Compound	Space group	Theory	ε2^inter(3 eV)
AlAuMg₂	Fm3̄m	ML-r²SCAN	9.0
W₂Mo₄HgSe₈	Cmmm	ML-r²SCAN	14.4
MoScB₄	Immm	ML-r²SCAN	12.8
Sr₂HfAs₃	Immm	ML-r²SCAN	5.46
In₃Zn₂Ba	Cmcm	ML-r²SCAN	13.6
Ru₄FeP₃	P4/mmm	ML-r²SCAN	18.8
Ta₂GeSi	P6₃/mmc	ML-r²SCAN	16.4
Ga₇Pt₄	P6₃/mcm	ML-r²SCAN	14.4
Ag₃Ga₄Al₂₄Mn₁₂Yb	P4/mmm	ML-r²SCAN	18.2
Zn₂MnV	P4/mmm	ML-r²SCAN	16.2
Ir₄LaO₈	R3̄m	ML-r²SCAN	2.67
Bi₅Pd₆Ca₃	Pmmn	ML-r²SCAN	10.2
TbCuGe	Pma2	ML-r²SCAN	10.2
Rh₈ScCa₃	R3m	ML-r²SCAN	10.8
Zn₂MgBaS	Imm2	ML-r²SCAN	8.8
Zn₂Pd₃Ti₄	P3̄m1	ML-r²SCAN	13.5
Pt₂ScGe	Cmcm	ML-r²SCAN	17.1
Pd₂YGe₃	Cmcm	ML-r²SCAN	12.6
Ga₄RuRhLa₂	Amm2	ML-r²SCAN	14.5
Al₈Zn₂V	C2/m	ML-r²SCAN	21.6
In₆ZnAl₂	P3̄m1	ML-r²SCAN	5.86
Fe₄MnCu	F4̄3m	ML-r²SCAN	14.0
CsPaSe2	P21/m	ML-r²SCAN+rVV10	1.17
RhPt₄Ag₈NiIn₂	I4/mmm	ML-r²SCAN	9.8